Neither calculated nor measured, every value below is a machine-learned model's estimate of what the named method would find. Some random noise has been added.

Surrogate r2SCAN+rVV10 puts the relaxed separation work (lower of the values for leaving the impurity on the film or on the substrate) for a film of Ir(111) on PtCoO2(11-20) (delafossite structure) with F at 6.1 atoms per nm² at the interface (remark: this method has passed no lab check, and failed one on pairs that react) at 1.7 J/m2.
For the Hf interstitial at the interface of Y (hcp) on Ge(111) (remark: an idealized interface), we find the surrogate r2SCAN interface segregation energy (referenced to the dopant inside the semiconductor, negative if the best interface site attracts it) to be -1.2 eV.
Next is the product of an interstitial Fe atom falling into a vacancy on the Ge sublattice in SiGe, ordered as zinc blende (the real alloy is random), where surrogate HSE06 puts the pair stabilization energy (energy saved by combining two neutral defects into a neutral complex) at about 3.0 eV.
[surrogate r2SCAN] The segregation energy (dopant energy at the best interface site minus that inside the semiconductor) for an interstitial Ag atom located at the Si(001)/RhIn boundary (remark: an idealized interface) is -2.1 eV.
In surrogate r2SCAN, the work of separation (relaxed separated slabs minus the joined interface, per unit area, with the impurity on its preferred side) associated with NiAl(110) on YOF(0001) (rhombohedral oxyfluoride structure) with a sheet density of 4.0e14 Cr atoms per cm² trapped beneath the film (remark: not checked against measurements) is 0.8 J/m2.
Our surrogate r2SCAN+rVV10 estimate of the work of separation after relaxation for Ga(010) deposited over a sheet density of 1.3e15 Ti atoms per cm² on FeSi-type CoSi(001) (remark: this method has passed no lab check, and failed one on pairs that react) is 4.1 J/m².
For the relaxed work of separation (impurity left on the energetically preferred surface) for Cd(0001) on Ti2N(110) (anti-rutile structure) with 3.6e14 Cl atoms per square centimetre where the two meet (remark: this method has passed no lab check, and failed one on pairs that react), the surrogate r2SCAN+rVV10 value is 1.15 J/m2.
The surrogate r2SCAN+rVV10 functional places the film-substrate work of separation (including relaxation, with the impurity remaining on the surface where it is more stable) for the interface between W(110) and MoSi2(101) (molybdenum disilicide structure) containing B at a dose of 6.2e14 cm^-2 (remark: this method has passed no lab check, and failed one on pairs that react) at 4.6 J/m2.
Our surrogate r2SCAN+rVV10 estimate of the impurity-modified work of separation for the CuZn(110)/fluorite-type CoSi2(111) interface after the addition of 12.3 atoms of C per square nanometre (remark: this method has passed no lab check, and failed one on pairs that react) is 1.7 J/m2.
The interfacial segregation energy that surrogate r2SCAN assigns to a single Sn atom replacing Si at the interface between ScB2 and Si(001) (remark: an idealized interface) is -0.38 eV.
According to surrogate HSE06, the neutral binding energy (referenced to the two isolated neutral defects, positive if pairing is favoured) for the nearest-neighbour configuration of the Nb interstitial and Be occupying one La site in LaAlO3 (R-3c) equals 8.6 eV.
In the surrogate r2SCAN+rVV10 description of Au(111) deposited over O at 9.4 atoms per nm² on rock salt-type NbN(001) (remark: this method has passed no lab check, and failed one on pairs that react), the relaxed interfacial work of separation is 0.67 J/m2.
This section concerns a single Pd interstitial at the interface between amorphous Y0.8Al0.2O1.5 and Si(001) (remark: an idealized interface; a learned potential made the glass), whose bulk-to-interface transfer energy (dopant energy at the best interface site minus that in the semiconductor) in surrogate r2SCAN is -0.72 eV.
Surrogate HSE06 | a pair of adjacent defects in Ge comprising the O_i defect and a single Sn atom replacing Ge (remark: all defects neutral) | pair binding energy | 0.1 eV
We consider a dopant-vacancy complex of composition S2Ge2V in silicon (remark: all defects neutral), for which the surrogate HSE06 total vacancy-dopant binding energy is 6.60 eV.
